Calculated results with some random noise added

Q: What does approximate HSE06 give for the Cl_Se–Mo_W center in 2H-tungsten(IV) selenide?
A: The pairing energy (Cl_Se[+1] + Mo_W[0] ⇌ (Cl_Se–Mo_W)[+1], > 0 is attractive) is 0.03 eV.

Task: estimate the approximate HSE06 result for Pt on Si's site next to S on Si's site in diamond cubic Si (Fd-3m).
Answer: charge-state transition level (-2/0) referenced to the VBM 0.69 eV

Task: estimate the approximate HSE06 result for the As_C–O_C center in diamond (carbon) (remark: As_C–O_C(0) has rearranged away from the named sites).
Answer: pairing energy (Fermi energy at mid-gap, > 0 is attractive) 2.57 eV

Q: What does approximate HSE06 give for Al on Ti's site next to F on O's site in tetragonal SrTiO3 (I4/mcm) (remark: sensitive to the host's soft mode; the perfect host can distort, which the reference lacks)?
A: The pairing energy (Al_Ti[-1] + F_O[+1] ⇌ (Al_Ti–F_O)[0], > 0 is attractive) is 0.3 eV.

Task: estimate the approximate HSE06 result for La on Hf's site next to Si on Hf's site in HfSiO4 (I41/amd) (remark: the host may rearrange around Si_Hf(+2)).
Answer: pairing energy (La_Hf[0] + Si_Hf[+2] ⇌ (La_Hf–Si_Hf)[+2], > 0 is attractive) 0.46 eV

Task: estimate the approximate HSE06 result for the Y_Ca–V_Ca center in cubic calcium difluoride (remark: the host may rearrange around Y_Ca–v_Ca(+1)).
Answer: charge-state transition level (0/+1) referenced to the VBM 1.24 eV

Task: estimate the approximate r2SCAN result for migration of the Mo interstitial in zircon-type ZrSiO4 (6+ charge state).
Answer: [0 0 1] migration barrier 1.29 eV

Task: estimate the approximate r2SCAN result for vanadium migration by the vacancy mechanism in Ir (Fm-3m) (fcc, on Ir's site, paired with a vacancy of Ir).
Answer: ΔE_m for 3D migration 2.44 eV

Task: estimate the approximate HSE06 result for the Ag_Zn–S_O center in B4 zinc(II) oxide (remark: Ag_Zn–S_O(+5) can rearrange into a lower defect; Ag_Zn–S_O(+5) has rearranged away from the named sites; the host may rearrange around Ag_Zn–S_O(+5); Ag_Zn–S_O(+5) may not be converged; the host may rearrange around S_O(+2)).
Answer: pairing energy (Ag_Zn[+1] + S_O[+2] + 2 h⁺ ⇌ (Ag_Zn–S_O)[+5], > 0 is attractive) 4.08 eV

Task: estimate the approximate HSE06 result for Ti on Hf's site next to interstitial O in HfO2 (Pca21).
Answer: charge-state transition level (-3/-2) under the CBM 1.79 eV

Q: What does approximate r2SCAN give for migration of the Hf interstitial in zinc-blende ZnSe (2+ charge state)?
A: The ΔE_m for 3D migration is 0.85 eV.

Task: estimate the approximate HSE06 result for the C_Si–P_Si center in 4H-carborundum.
Answer: pairing energy (Fermi energy at mid-gap, > 0 is attractive) -0.12 eV

Q: What does approximate r2SCAN give for migration of the vanadium interstitial in θ-aluminium oxide (2+ charge state, unpaired electrons: 3) (remark: r2SCAN's barrier changed by +0.36 eV from the smaller supercell to the larger, so it may not be converged in the cell's size; By the program's test, r2SCAN's top is a crossing of two electronic states, and not a smooth saddle)?
A: The [0 1 0] migration barrier is 0.74 eV.

Q: What does approximate HSE06 give for the Na_Cu–Zn_Cu center in cuprite (dicopper oxide)?
A: The acceptor ionization energy (-1/0) is 1.47 eV.

Q: What does approximate HSE06 give for the Be_In–Zn_In center in zinc-blende indium(III) phosphide (#216) (remark: the host may rearrange around Be_In–Zn_In(0))?
A: The pairing energy (neutral defects, > 0 is attractive) is 0.44 eV.

Task: estimate the approximate r2SCAN result for migration of the W_Al–V_Al pair in fcc aluminium.
Answer: ΔE_m for 3D migration 2.71 eV

Q: What does approximate HSE06 give for the C_N–F_i center in wurtzite gallium(III) nitride (remark: C_N–F_i can rearrange into a lower defect)?
A: The charge-state transition level (-2/0) under the CBM is 1.11 eV.

Q: What does approximate HSE06 give for the C_O–F_O center in low quartz (silicon dioxide) (remark: C_O–F_O(0) has rearranged away from the named sites; the host may rearrange around F_O(0))?
A: The pairing energy (neutral defects, > 0 is attractive) is 4.85 eV.

Q: What does approximate HSE06 give for the Mg_Sc–Zr_Sc center in cubic scandium(III) oxide (#206)?
A: The pairing energy (Fermi energy at mid-gap, > 0 is attractive) is 0.35 eV.

Q: What does approximate r2SCAN give for Sb migration by the interstitial mechanism in GeO2 (P3121) (α-quartz, charge +3)?
A: The [0 0 1] migration barrier is 0.87 eV.

Q: What does approximate HSE06 give for the B_Be–H_i center in bromellite (beryllia) (remark: B_Be–H_i(-4) may not be converged)?
A: The pairing energy (B_Be[-3] + H_i[-1] ⇌ (B_Be–H_i)[-4], > 0 is attractive) is 0.7 eV.

Q: What does approximate r2SCAN give for Au migration by the interstitial mechanism in La2O3 (P-3m1) (hexagonal, charge -1) (remark: In r2SCAN a form with the displaced host atom further from the guest, or the host further rearranged, lies up to 0.2 eV below the lowest compact form)?
A: The migration barrier in the (0 0 1) plane is 0.66 eV.

Q: What does approximate HSE06 give for the O_i–O_i center in monoclinic InGaZnO4 (indium gallium zinc oxide) (#10) (an ordered alloy) (remark: O_i–O_i(-4) may not be converged; at or just beyond a band edge in HSE06)?
A: The charge-state transition level (-4/-2) referenced to the VBM is 2.38 eV.

Task: estimate the approximate r2SCAN result for migration of the Pt_Co–V_Co pair in hcp cobalt metal.
Answer: ΔE_m for 3D migration 1.32 eV

Q: What does approximate HSE06 give for the Sr_Hf–Y_Hf center in monoclinic HfZrO4 (hafnium zirconate) (#7) (an ordered alloy) (remark: the host may rearrange around Sr_Hf–Y_Hf(+1); the host may rearrange around Sr_Hf(+1))?
A: The pairing energy (Sr_Hf[+1] + Y_Hf[0] ⇌ (Sr_Hf–Y_Hf)[+1], > 0 is attractive) is -0.07 eV.

Q: What does approximate r2SCAN give for migration of the B interstitial in fcc elemental silver?
A: The ΔE_m for 3D migration is 1.04 eV.

Q: What does approximate r2SCAN give for migration of the Br interstitial in zinc-blende gallium(III) arsenide (1- charge state)?
A: The ΔE_m for 3D migration is 0.64 eV.

Task: estimate the approximate HSE06 result for the Te_As–V_As center in CuAu-I ordered InGaAs2 (#115) (an ordered alloy).
Answer: pairing energy (Te_As[+1] + V_As[+1] ⇌ (Te_As–V_As)[+2], > 0 is attractive) 0.35 eV

Task: estimate the approximate HSE06 result for the Ge_Y–Zr_Y center in cubic yttrium(III) oxide.
Answer: charge-state transition level (-2/-1) under the CBM 0.2 eV

Q: What does approximate HSE06 give for Si on N's site next to a vacancy of N in beta-Si3N4 (P63/m) (remark: Si_N–v_N(-4) may not be converged; at or just beyond a band edge in HSE06)?
A: The charge-state transition level (-4/-3) referenced to the VBM is 6.12 eV.

Task: estimate the approximate HSE06 result for the C_Ge–In_Ge center in alpha-germanium.
Answer: pairing energy (Fermi energy at mid-gap, > 0 is attractive) 0.65 eV

Task: estimate the approximate HSE06 result for the B_Al–N_i center in w-aluminium nitride (remark: the host may rearrange around B_Al–N_i(-3); B_Al–N_i(-3) may not be converged).
Answer: pairing energy (B_Al[0] + N_i[-3] ⇌ (B_Al–N_i)[-3], > 0 is attractive) 1.39 eV